ML ZrS2 on a V(110) electrode
functional: ML-r2SCAN+rVV10 with HSE06 band edges
remark: this method failed a lab check
φBn: 0.66 eV

ML GeS on an IrTe2 electrode
functional: ML-r2SCAN+rVV10 with HSE06 band edges
remark: this method failed a lab check
φBn: 1.69 eV